ML-r²SCAN+rVV10 gives C3H7CuN2O2S [Cm] a rigidity modulus of 8.3 GPa. ML-r2SCAN gives a MgRuO4(001) slab [Pnc2] a work function of 6.38 eV. ML-r2SCAN predicts that the (11-2) surface of MgPt2Si2 [C2/m] has a work function of 4.49 eV. ML-r2SCAN gives Bi4Ir6Se2SO [P3m1] a predicted band gap Eg of 0.00 eV.